* glassy 43.9La2O3–38.8SiO2–17.3TiO2 (mol%): ML-r2SCAN with HSE06's shift (remark: a learned potential made the glass; this method failed a lab check) estimated Tauc band gap 4.84 eV
* amorphous Zr67Si20La8Hf5 oxide: ML-r2SCAN with HSE06's shift (remark: a learned potential made the glass; this method failed a lab check) estimated Tauc band gap 5.31 eV
* amorphous P61W19Ni20 oxide: ML-r2SCAN with HSE06's shift (remark: a learned potential made the glass; this method failed a lab check) estimated Tauc band gap 4.35 eV
* glassy As23Ga4Se73: ML-r2SCAN with HSE06's shift (remark: a learned potential made the glass; this method failed a lab check) estimated Tauc band gap 1.49 eV
* glassy AlO1.186N0.209: ML-r2SCAN with HSE06's shift (remark: a learned potential made the glass; this method failed a lab check) estimated Tauc band gap 4.91 eV
* glassy Sb40La23Se37: ML-r2SCAN with HSE06's shift (remark: a learned potential made the glass; this method failed a lab check) estimated Tauc band gap 1.14 eV
* glassy 83.7ZrO2–16.3P2O5 (mol%): ML-r2SCAN with HSE06's shift (remark: a learned potential made the glass; this method failed a lab check) estimated Tauc band gap 5.31 eV
* glassy 87.6SiO2–10.1Al2O3–2.2P2O5 (mol%): ML-r2SCAN with HSE06's shift (remark: a learned potential made the glass; this method failed a lab check) estimated Tauc band gap 7.14 eV
* glassy 76GeO2–17Ta2O5–7MgO (mol%): ML-r2SCAN with HSE06's shift (remark: a learned potential made the glass; this method failed a lab check) estimated Tauc band gap 4.95 eV
* glassy Ge69Te15S16: ML-r2SCAN with HSE06's shift (remark: a learned potential made the glass; this method failed a lab check) estimated Tauc band gap 0.37 eV
* glassy 52.7La2O3–47.3TiO2 (mol%): ML-r2SCAN with HSE06's shift (remark: a learned potential made the glass; this method failed a lab check) estimated Tauc band gap 4.70 eV
* amorphous Ge10Se35Te55: ML-r2SCAN with HSE06's shift (remark: a learned potential made the glass; this method failed a lab check) estimated Tauc band gap 0.76 eV
* glassy 73.5BaO–18.4TiO2–8.1Ta2O5 (mol%): ML-r2SCAN with HSE06's shift (remark: a learned potential made the glass; this method failed a lab check) estimated Tauc band gap 4.64 eV
* amorphous Sb24Ti45S31: ML-r2SCAN with HSE06's shift (remark: a learned potential made the glass; this method failed a lab check) estimated Tauc band gap 1.98 eV
* amorphous Bi37Al28Ni20Si15 oxynitride with 9% N: ML-r2SCAN with HSE06's shift (remark: a learned potential made the glass; this method failed a lab check) estimated Tauc band gap 3.47 eV
* glassy 19Ga2O3–33.3SiO2–26.2GeO2–21.4WO3 (mol%): ML-r2SCAN with HSE06's shift (remark: a learned potential made the glass; this method failed a lab check) estimated Tauc band gap 4.60 eV
* amorphous Si56Y28Ti10Bi6 oxide: ML-r2SCAN with HSE06's shift (remark: a learned potential made the glass; this method failed a lab check) estimated Tauc band gap 4.50 eV
* amorphous Zr66Lu20Y12Al2 oxynitride with 32% N: ML-r2SCAN with HSE06's shift (remark: a learned potential made the glass; this method failed a lab check) estimated Tauc band gap 3.40 eV
* glassy 66.7Nb2O5–33.3SiO2 (mol%): ML-r2SCAN with HSE06's shift (remark: a learned potential made the glass; this method failed a lab check) estimated Tauc band gap 4.27 eV
* amorphous Si69P16Al15 oxide: ML-r2SCAN with HSE06's shift (remark: a learned potential made the glass; this method failed a lab check) estimated Tauc band gap 7.43 eV
* glassy As36Ag11Se53: ML-r2SCAN with HSE06's shift (remark: a learned potential made the glass; this method failed a lab check) estimated Tauc band gap 1.16 eV
* glassy B24As11P65: ML-r2SCAN with HSE06's shift (remark: a learned potential made the glass; this method failed a lab check) estimated Tauc band gap 1.73 eV
* amorphous Si75P16B4Y5 oxide: ML-r2SCAN with HSE06's shift (remark: a learned potential made the glass; this method failed a lab check) estimated Tauc band gap 7.22 eV
* amorphous Si73K15P12 oxide: ML-r2SCAN with HSE06's shift (remark: a learned potential made the glass; this method failed a lab check) estimated Tauc band gap 7.11 eV
* glassy 58PbO–42TiO2 (mol%): ML-r2SCAN with HSE06's shift (remark: a learned potential made the glass; this method failed a lab check) estimated Tauc band gap 3.37 eV
* glassy 78HfO2–22Ta2O5 (mol%): ML-r2SCAN with HSE06's shift (remark: a learned potential made the glass; this method failed a lab check) estimated Tauc band gap 4.90 eV
* glassy As28Se48Nb24: ML-r2SCAN with HSE06's shift (remark: a learned potential made the glass; this method failed a lab check) estimated Tauc band gap 1.53 eV
* glassy Ge10As75Se15: ML-r2SCAN with HSE06's shift (remark: a learned potential made the glass; this method failed a lab check) estimated Tauc band gap 0.91 eV
* glassy Al0.86Si0.14O1.303N0.178: ML-r2SCAN with HSE06's shift (remark: a learned potential made the glass; this method failed a lab check) estimated Tauc band gap 5.31 eV
* amorphous La85Y15 oxide: ML-r2SCAN with HSE06's shift (remark: a learned potential made the glass; this method failed a lab check) estimated Tauc band gap 4.91 eV
* glassy Sb6S83Se11: ML-r2SCAN with HSE06's shift (remark: a learned potential made the glass; this method failed a lab check) estimated Tauc band gap 2.07 eV
* glassy 59.6SiO2–17Al2O3–23.4CaO (mol%): ML-r2SCAN with HSE06's shift (remark: a learned potential made the glass; this method failed a lab check) estimated Tauc band gap 6.58 eV